Surrogate-model predictions

Task: estimate the ML-predicted HSE result for migration of the Fe_Si–V_Si pair in 4H-silicon carbide (q = -1).
Answer: migration barrier 4.04 eV